Estimated by a model fitted to DFT

At the estimated DFT-HSE06 level, the Ba–C complex (Ba(Hf)–C(Hf)) in hafnium oxide [Pca21] shows a binding energy (positive if they attract) (Ba_Hf(-2) + C_Hf(0) → Ba_Hf–C_Hf(-2)) of 1.47 eV.

At the estimated DFT-HSE06 level, the Ba–vacancy complex (Ba(Al)–V(O)) in theta-alumina [C2/m] shows a binding energy (positive if they attract) (Fermi level at the valence band's top) of 1.21 eV.

According to surrogate DFT-HSE06, the Cl–Ti complex (Cl(C)–Ti(Si)) in 4H-silicon carbide [P63mc] has a binding energy (positive if they attract) (Cl_C(0) + Ti_Si(0) → Cl_C–Ti_Si(0)) of 1.44 eV.

According to ML-predicted DFT-HSE06, the Sr–F complex (Sr(Ga)–F(i)) in gallium nitride has a binding energy (positive if they attract) (Fermi level at the valence band's top) of 0.75 eV.

At the estimated DFT-HSE06 level, Mo on Ga's site next to interstitial Mn in zinc-blende GaAs [F-43m] shows a binding energy (positive if they attract) (Mo_Ga(0) + Mn_i(+1) → Mo_Ga–Mn_i(+1)) of 0.69 eV.